Predictions of a model fitted to DFT (not calculations)

Q: What does ML-r²SCAN give for the (100) surface of PbSnO$_4$ (space group Cmmm, no. 65)?
A: The ionisation energy is 7.58 eV.

Q: What does ML-r2SCAN+rVV10 give for amorphous Mg14Se68Sb18 (remark: a learned potential made the glass)?
A: The density ρ is 4.67 g/cc.

Q: What does ML-GGA-PBEsol give for Ta$_{13}$TiCu$_3$Sn$_2$ (space group C2/c, no. 15)?
A: The estimated E$_g$ is 0.00 eV.

Task: estimate the ML-r2SCAN+rVV10 with HSE06 band edges result for P42/mnm GeO2(110) on I-42d CuInS2(110).
Answer: valence band discontinuity ΔE$_v$ (positive if higher in the film) -2.74 eV

Q: What does ML-r²SCAN give for V$_4$W$_3$Ru (space group Pmmm, no. 47)?
A: The formation energy per atom is -0.19 eV/atom.

Task: estimate the ML-r2SCAN+D3 result for glassy Ge$_{22}$Sb$_{27}$Se$_{41}$Si$_{10}$ (remark: a learned potential made the glass).
Answer: energy of formation per atom -0.10 eV/atom

Q: What does ML-r2SCAN, over all directions give for SrLuAlO4 (space group Pna21)?
A: The CBM effective mass is 0.46 m_0.

Task: estimate the ML-r2SCAN+rVV10 result for 1L GeS supported on Pb (100).
Answer: rigid work of separation 0.42 J/m^2